Estimated by a model fitted to DFT

ML-r2SCAN+rVV10 gives hexagonal Nb₃Te₄ (101̄0)/monoclinic TaON (100) (remark: this method failed a lab check: work of separation) an ideal work of separation of 1.29 J/m².
ML-r2SCAN+rVV10 gives Pb (001) bonded to YTaO₄ (1̄11) (remark: this method failed a lab check: a work of adhesion's change between two substrates) an ideal work of separation of 0.37 J/m².
ML-r2SCAN+rVV10 gives hexagonal MoP (0001)/cubic Pd (111) an ideal work of separation of 4.74 J/m².
ML-r2SCAN+rVV10 gives trigonal PtSe₂ (0001)/hexagonal Ho (101̄1) an ideal work of separation of 2.64 J/m².